Sr2La2Al9In2Ni9 (I-4m2, No. 119) / ML-r2SCAN meta-GGA / speed of longitudinal sound waves: 5.06 km s⁻¹
InAuSb2Te4 (I-4) / ML-r²SCAN+rVV10 / speed of longitudinal sound waves: 2.77 km s⁻¹
Nb2Mo4Al3C3 (C2/c, No. 15) / ML-r2SCAN meta-GGA / speed of longitudinal sound waves: 7.21 km s⁻¹
Sr2NaF6 (P-1, No. 2) / ML-r2SCAN meta-GGA / speed of longitudinal sound waves: 4.89 km s⁻¹
Ag2Sc2ZrS6 (P-31m) / ML-r2SCAN meta-GGA / speed of longitudinal sound waves: 4.64 km s⁻¹
Na7LiTb8S16 (P-3m1, No. 164) / ML-r²SCAN+rVV10 / speed of longitudinal sound waves: 4.60 km s⁻¹
NdPt2Ge2 (I4/mmm, No. 139) / ML-r2SCAN meta-GGA / speed of longitudinal sound waves: 3.89 km s⁻¹
SmTcP (P6_3/mmc, No. 194) / ML-r2SCAN meta-GGA / speed of longitudinal sound waves: 5.11 km s⁻¹
LaIrSi (P2_13, No. 198) / ML-r2SCAN meta-GGA / speed of longitudinal sound waves: 4.02 km s⁻¹
Zn6Rh2Ge (P-3m1, No. 164) / ML-r2SCAN meta-GGA / speed of longitudinal sound waves: 4.63 km s⁻¹
Ca4Ti5Al (P4/m, No. 83) / ML-r2SCAN meta-GGA / speed of longitudinal sound waves: 5.23 km s⁻¹
Ba2Al3In2 (C2/m, No. 12) / ML-r2SCAN meta-GGA / speed of longitudinal sound waves: 3.89 km s⁻¹
LaRhAu2 (I4/mmm, No. 139) / ML-r2SCAN meta-GGA / speed of longitudinal sound waves: 3.52 km s⁻¹
SrScSb2 (R-3m, No. 166) / ML-r²SCAN+rVV10 / speed of longitudinal sound waves: 3.75 km s⁻¹
Pt6Rh5Au4 (Cmcm, No. 63) / ML-r2SCAN meta-GGA / speed of longitudinal sound waves: 4.12 km s⁻¹
Sc3Pd2Zn (P4/mmm) / ML-r2SCAN meta-GGA / speed of longitudinal sound waves: 5.08 km s⁻¹